Estimated by a model fitted to DFT

1. θ-aluminium oxide, lithium-carbon pair (Li<sub>i</sub>–C<sub>Al</sub>): ML-estimated HSE binding energy E<sub>b</sub> for (C<sub>Al</sub>–Li<sub>i</sub>)<sup>1-</sup> formed from C<sub>Al</sub><sup>2-</sup> + Li<sub>i</sub><sup>1+</sup> (positive if bound) 2.49 eV
2. A-lanthanum(III) oxide, vacancy-magnesium pair (v<sub>La</sub>–Mg<sub>La</sub>): surrogate HSE binding energy E<sub>b</sub> for (Mg<sub>La</sub>–v<sub>La</sub>)<sup>4-</sup> formed from Mg<sub>La</sub><sup>1-</sup> + v<sub>La</sub><sup>3-</sup> (positive if bound) -0.13 eV
3. diamond-cubic carbon, vacancy-mediated zinc diffusion on the carbon sublattice, 2+ charge state: ML-r²SCAN migration barrier 7.44 eV
4. zinc-blende SiGe (space group F-43m), Au on Ge's site next to O on Ge's site, an ordered alloy: ML-predicted HSE binding energy E<sub>b</sub> for Fermi energy at mid-gap (positive if bound) 1.14 eV
5. aluminium nitride, hydrogen-gallium pair (H<sub>i</sub>–Ga<sub>Al</sub>): surrogate HSE binding energy E<sub>b</sub> for (Ga<sub>Al</sub>–H<sub>i</sub>)<sup>1+</sup> formed from Ga<sub>Al</sub><sup>0</sup> + H<sub>i</sub><sup>1+</sup> (positive if bound) 0.16 eV
6. monoclinic HfO2 (space group P21/c), Re on Hf's site next to interstitial H: ML-estimated HSE (remark: shallow levels aren't counted) (3-/2-) defect level below the bottom of the conduction band 0.16 eV
7. magnesia, As<sub>i</sub> migration, 5+ charge state: ML-r²SCAN migration barrier 2.94 eV
8. c-indium sesquioxide, vacancy-indium pair (v<sub>In</sub>–In<sub>O</sub>): ML-predicted HSE binding energy E<sub>b</sub> for (In<sub>O</sub>–v<sub>In</sub>)<sup>1+</sup> formed from In<sub>O</sub><sup>1+</sup> + v<sub>In</sub><sup>0</sup> (positive if bound) 6.51 eV
9. rutile titania (space group P4<sub>2</sub>/mnm), nitrogen-boron pair (N<sub>i</sub>–B<sub>Ti</sub>): surrogate HSE (remark: shallow levels aren't counted) (1+/2+) defect level above the top of the valence band 1.16 eV
10. 4H-carborundum, beryllium-arsenic pair (Be<sub>Si</sub>–As<sub>C</sub>): estimated HSE binding energy E<sub>b</sub> for (As<sub>C</sub>–Be<sub>Si</sub>)<sup>0</sup> formed from As<sub>C</sub><sup>1+</sup> + Be<sub>Si</sub><sup>1-</sup> (positive if bound) 1.52 eV
11. cubic yttrium(III) oxide (space group Ia-3), cadmium-calcium pair (Cd<sub>Y</sub>–Ca<sub>Y</sub>): ML-predicted HSE binding energy E<sub>b</sub> for neutral defects (positive if bound) 0.78 eV
12. GaP (space group F-43m), B migration by the vacancy mechanism, zinc-blende, on Ga's site, paired with a vacancy of Ga, charge -3: estimated r²SCAN migration barrier 2.33 eV